Estimates, from a fitted model

# ML-estimated band gap [eV]; ML-estimated Young's modulus [GPa]; ML-estimated formation enthalpy per atom [eV/atom]; ML-estimated thermal conductivity λ [W m⁻¹ K⁻¹]
Al0.68In0.32N: 3.58 250 -1.11 19.9
Pb0.5Ca0.5Se (lead calcium selenide) (Fm-3m): 1.40 71 -1.35 1.29
Au2BiNb4K3O16: 2.56 104 -2.14 1.19
Tl2V2FeO7 (thallium vanadium iron oxide): 1.73 57 -1.91 1.60
CrBr2.7Cl0.3: 1.65 31.6 -1.09 1.36
RbB3Ta2O10: 4.29 103 -2.83 2.75
NaYbV2Se6: 0.39 48.2 -1.12 0.82
FeNa3KSbO6: 2.34 104 -1.84 2.30